Neural-network predictions for known or invented materials (not calculations):

formula	theory	remark	result
a-Sc2O3/Ge gate stack	ML-r2SCAN with hybrid band edges	a learned potential made the glass; this method failed a lab check	barrier height for electrons going from Ge to Sc2O3 2.59 eV
amorphous Nb0.9Ga0.1O2.4 on Si	ML-r2SCAN with hybrid band edges	a learned potential made the glass; this method failed a lab check	barrier height for electrons going from Si to Nb0.9Ga0.1O2.4 0.20 eV
a-Be0.7Sr0.3O/1L-WSe2 gate stack	ML-r2SCAN with hybrid band edges	a learned potential made the glass; this method failed a lab check	barrier height for electrons going from WSe2 to Be0.7Sr0.3O1 3.22 eV
a-Al2O3/Si3Ge gate stack	ML-r2SCAN with hybrid band edges	a learned potential made the glass; this method failed a lab check	barrier height for electrons going from Si3Ge to Al2O3 1.88 eV